ML-r²SCAN+rVV10 predicts that the (01-12) surface of Ba4CaSe5 in R-3m has an ionization potential of 4.44 eV.